Estimates, from a fitted model

What's the ML-estimated bandgap of Mn$_3$SeO$_6$? It's 3.21 eV.
Specification: ML-estimated band gap of Tl2CdGeSe4 (I-42m), 1.5 electron-volts